MnNb2RuO9 (space group Pa-3) by ML-DFT (r2SCAN) → static dielectric constant ε_0 22